Task: estimate the ML-HSE06 + SOC result for the InAlN (In content 31.25%)–InGaN (In content 37.5%) heterointerface (substrate: AlN(0001)) (remark: this method failed a lab check).
Answer: conduction-band edge of In₀.₃₇₅Ga₀.₆₂₅N above that of In₀.₃₁₂₅Al₀.₆₈₇₅N -0.7 eV

Q: What does ML-HSE06 + SOC give for the In₀.₄₃₇₅Ga₀.₅₆₂₅As₀.₄₃₇₅Sb₀.₅₆₂₅–InGaP (In content 81.25%) heterointerface (substrate: InAs(110)) (remark: this method failed a lab check)?
A: The conduction-band edge of In₀.₈₁₂₅Ga₀.₁₈₇₅P above that of In₀.₄₃₇₅Ga₀.₅₆₂₅As₀.₄₃₇₅Sb₀.₅₆₂₅ is -0.2 eV.

Task: estimate the ML-HSE06 + SOC result for GaAs/MgS0.25Se0.75 on In0.125Ga0.875As(001) (remark: this method failed a lab check).
Answer: conduction-band edge of MgS₀.₂₅Se₀.₇₅ above that of GaAs 0.5 eV

Task: estimate the ML-HSE06 + SOC result for the GaP–GaAsSb (Sb content 87.5%) heterointerface (substrate: In₀.₂₅Ga₀.₇₅As(001)) (remark: this method failed a lab check).
Answer: conduction-band edge of GaAs₀.₁₂₅Sb₀.₈₇₅ above that of GaP 0.3 eV

Task: estimate the ML-HSE06 + SOC result for the SiGe (Ge content 78.125%)–ZnSe heterointerface (substrate: Si₀.₅Ge₀.₅(001)) (remark: this method failed a lab check).
Answer: conduction-band edge of ZnSe above that of Si₀.₂₁₈₇₅Ge₀.₇₈₁₂₅ 0.0 eV

Task: estimate the ML-HSE06 + SOC result for the SiGe (Ge content 21.875%)–AlAsP (P content 75%) heterointerface (substrate: Si(110)) (remark: this method failed a lab check).
Answer: conduction-band edge of AlAs₀.₂₅P₀.₇₅ above that of Si₀.₇₈₁₂₅Ge₀.₂₁₈₇₅ -0.1 eV

Q: What does ML-HSE06 + SOC give for the InAlAs (In content 25%)–In₀.₅₆₂₅Al₀.₄₃₇₅As₀.₆₂₅P₀.₃₇₅ heterointerface (substrate: GaAs(001)) (remark: this method failed a lab check)?
A: The conduction-band edge of In₀.₅₆₂₅Al₀.₄₃₇₅As₀.₆₂₅P₀.₃₇₅ above that of In₀.₂₅Al₀.₇₅As is 0.0 eV.

Task: estimate the ML-HSE06 + SOC result for the AlGaN (Al content 25%)–In₀.₂₅Al₀.₅Ga₀.₂₅N heterointerface (substrate: Al₀.₉₃₇₅Ga₀.₀₆₂₅N(0001)) (remark: this method failed a lab check).
Answer: conduction-band edge of In₀.₂₅Al₀.₅Ga₀.₂₅N above that of Al₀.₂₅Ga₀.₇₅N -0.6 eV

Task: estimate the ML-HSE06 + SOC result for the In₀.₁₈₇₅Al₀.₁₂₅Ga₀.₆₈₇₅As₀.₈₁₂₅P₀.₁₈₇₅–AlGaAs (Al content 37.5%) heterointerface (substrate: In₀.₁₂₅Al₀.₈₇₅As(001)) (remark: this method failed a lab check).
Answer: conduction-band edge of Al₀.₃₇₅Ga₀.₆₂₅As above that of In₀.₁₈₇₅Al₀.₁₂₅Ga₀.₆₈₇₅As₀.₈₁₂₅P₀.₁₈₇₅ 0.3 eV

Task: estimate the ML-HSE06 + SOC result for the ZnCdSe (Zn content 43.75%)–AlPSb (Sb content 87.5%) heterointerface (substrate: InP(001)) (remark: this method failed a lab check).
Answer: conduction-band edge of AlP₀.₁₂₅Sb₀.₈₇₅ above that of Zn₀.₄₃₇₅Cd₀.₅₆₂₅Se 0.8 eV

Task: estimate the ML-HSE06 + SOC result for the InGaAs (In content 75%)–InGaAs (In content 12.5%) heterointerface (substrate: ZnSe(001)) (remark: this method failed a lab check).
Answer: conduction-band edge of In₀.₁₂₅Ga₀.₈₇₅As above that of In₀.₇₅Ga₀.₂₅As 0.4 eV

Task: estimate the ML-HSE06 + SOC result for the In₀.₅₆₂₅Al₀.₄₃₇₅As₀.₈₇₅Sb₀.₁₂₅–AlGaAs (Al content 56.25%) heterointerface (substrate: InP(110)) (remark: this method failed a lab check).
Answer: conduction-band edge of Al₀.₅₆₂₅Ga₀.₄₃₇₅As above that of In₀.₅₆₂₅Al₀.₄₃₇₅As₀.₈₇₅Sb₀.₁₂₅ 0.2 eV

Q: What does ML-HSE06 + SOC give for the SiGe (Ge content 25%)–GeSn (Sn content 9.375%) heterointerface (substrate: Si(001)) (remark: this method failed a lab check)?
A: The conduction-band edge of Ge₀.₉₀₆₂₅Sn₀.₀₉₃₇₅ above that of Si₀.₇₅Ge₀.₂₅ is 0.2 eV.

Task: estimate the ML-HSE06 + SOC result for the InAs–HgZnS (Hg content 50%) heterointerface (substrate: InAs₀.₅P₀.₅(110)) (remark: this method failed a lab check).
Answer: conduction-band edge of Hg₀.₅Zn₀.₅S above that of InAs -0.2 eV

Q: What does ML-HSE06 + SOC give for GaAs/Al0.875Ga0.125As0.9375Sb0.0625 on InAs(001) (remark: this method failed a lab check)?
A: The conduction-band edge of Al₀.₈₇₅Ga₀.₁₂₅As₀.₉₃₇₅Sb₀.₀₆₂₅ above that of GaAs is 0.6 eV.

Task: estimate the ML-HSE06 + SOC result for the Al₀.₇₅Ga₀.₂₅As₀.₆₈₇₅Sb₀.₃₁₂₅–AlAs heterointerface (substrate: InP(001)) (remark: this method failed a lab check).
Answer: conduction-band edge of AlAs above that of Al₀.₇₅Ga₀.₂₅As₀.₆₈₇₅Sb₀.₃₁₂₅ -0.3 eV